Surrogate-model predictions

formula	symmetry	case	theory	remark	result
cubic Y2O3	Ia-3	K on Y's site next to Si on Y's site	ML-HSE06 hybrid DFT	-	binding energy (positive if they attract) (between neutral defects) 5.09 eV
α-tin monoxide	No. 129	Sr–vacancy defect pair (Sr_Sn–v_Sn)	surrogate HSE06 hybrid DFT	shallow levels aren't counted	transition level above valence band (-1/-2) 0.18 eV
zinc selenide (ZnSe)	-	Mg–Y defect pair (Mg_Zn–Y_Zn)	ML-predicted HSE06 hybrid DFT	-	binding energy (positive if they attract) (Mg_Zn(0) + Y_Zn(+1) → Mg_Zn–Y_Zn(+1)) 0.05 eV
magnesium oxide (MgO)	-	migration of the Cl interstitial, charge state -1	surrogate r2SCAN meta-GGA	-	migration barrier 1.48 eV
zircon-type ZrSiO4	-	In–Co defect pair (In_Zr–Co_i)	ML-estimated HSE06 hybrid DFT	-	binding energy (positive if they attract) (In_Zr(-1) + Co_i(+1) → In_Zr–Co_i(0)) 0.59 eV
BN	F-43m	C on N's site next to interstitial Ni	ML-HSE06 hybrid DFT	-	binding energy (positive if they attract) (C_N(-1) + Ni_i(0) → C_N–Ni_i(-1)) 0.57 eV
BAs	F-43m	Ca migration by the vacancy mechanism, zinc-blende, on B's site, paired with a vacancy of B, charge -4	ML-estimated r2SCAN meta-GGA	-	migration barrier 3.85 eV
alpha-Al2O3	R-3c	Ge on Al's site next to W on Al's site	ML-estimated HSE06 hybrid DFT	-	binding energy (positive if they attract) (Ge_Al(-1) + W_Al(-1) → Ge_Al–W_Al(-2)) 0.37 eV
bixbyite In2O3	Ia-3	Ca on In's site next to interstitial F	ML-estimated HSE06 hybrid DFT	-	binding energy (positive if they attract) (Ca_In(-1) + F_i(0) → Ca_In–F_i(-1)) 0.55 eV
quartz (silica)	No. 154	complex formed by a substitutional Na impurity at the Si site and a vanadium interstitial defect	estimated HSE06 hybrid DFT	shallow levels aren't counted	transition level above valence band (-1/-2) 4.74 eV
silicon (Si)	-	F–Ni defect pair (F_i–Ni_i)	ML-HSE06 hybrid DFT	shallow levels aren't counted	transition level above valence band (+1/-1) 0.73 eV
germanium (Ge)	-	migration of the Cr interstitial, charge state +2	estimated r2SCAN meta-GGA	-	migration barrier 0.65 eV